Approximate values from a learned model for materials that may not exist (not calculations):

Calculations on the Ag(001)/lithiophosphate-structured Li₃PO₄(010) interface with ML-r²SCAN+rVV10 with HSE06 band edges yield an Ec − EF at the interface of 4.30 eV.

With ML-r²SCAN+rVV10 with HSE06 band edges, we obtain for the Ir(001)/thortveitite-structured Sc₂Si₂O₇(110) interface an Ec − EF at the interface of 2.47 eV.

With ML-r²SCAN+rVV10 with HSE06 band edges, we obtain for the Ag(111)/fluorite-structured CeO₂(111) interface an Ec − EF at the interface of 0.84 eV.

Calculations on the Ba(110)/orthorhombic perovskite-structured LaScO₃(100) interface with ML-r²SCAN+rVV10 with HSE06 band edges yield an Ec − EF at the interface of 1.26 eV.

With ML-r²SCAN+rVV10 with HSE06 band edges, we obtain for the Al(111)/SiO₂(100) (rutile type) interface an Ec − EF at the interface of 2.10 eV.

Calculations on CoAl(110) on YVO4(110) (zircon structure) with ML-r²SCAN+rVV10 with HSE06 band edges yield an Ec − EF at the interface of 0.38 eV.

With ML-r²SCAN+rVV10 with HSE06 band edges, we obtain for the La(111)/β-YF3-structured YF₃(010) interface an Ec − EF at the interface of 2.51 eV.

Calculations on the Y(0001)/rutile-structured MgF₂(101) interface with ML-r²SCAN+rVV10 with HSE06 band edges yield an Ec − EF at the interface of 1.96 eV.